Surrogate-model predictions

ML-estimated r²SCAN+rVV10 run on germanium telluride (110) [Fm-3m] on an AlO2H(100) [Pnma] substrate finished: work of separation = 0.35 J/m²
ML-estimated r²SCAN+rVV10 run on strontium stannate (001) [Pnma] on a molybdenum diselenide (0001) [P6_3/mmc] substrate finished: work of separation = 0.42 J/m²